Estimated by a model fitted to DFT

formula & theory & remark & ideal work of separation [J m⁻²] \\
\hline
cubic C(110)/PbF2(111) stack & ML-r2SCAN+rVV10 & - & 0.73 \\
NbAs(001)/HfB2(11-20) stack & ML-r2SCAN+rVV10 & - & 4.64 \\
Pa(101)/CaWO4(001) stack & ML-r2SCAN+rVV10 & this method failed a lab check: work of separation & 2.99 \\
CdGeAs2(100)/LaOBr(001) stack & ML-r2SCAN+rVV10 & - & 0.33 \\
Cu2SnTe3(010)/Ni(100) stack & ML-r2SCAN+rVV10 & - & 2.14 \\
Im-3m Mo(110) on Fm-3m ZrC(100) & ML-r2SCAN+rVV10 & - & 3.51 \\
Ru(0001)/ZrSi2(021) stack & ML-r2SCAN+rVV10 & - & 4.19 \\
Pd(001)/Mo2B(101) interface & ML-r2SCAN+rVV10 & this method has passed no lab check, and failed one on pairs that react & 4.82 \\
Cu(110)/MgPdF6(01-12) stack & ML-r2SCAN+rVV10 & this method failed a lab check: work of separation & 2.88 \\
SrTl(110)/BaO(100) stack & ML-r2SCAN+rVV10 & this method failed a lab check: work of separation & 0.67 \\
P6/mmm YCo5(0001) on I4/mmm Sr4P2O(101) & ML-r2SCAN+rVV10 & this method failed a lab check: work of separation & 2.07 \\
BaAg2(011)/Ir(111) stack & ML-r2SCAN+rVV10 & - & 2.45 \\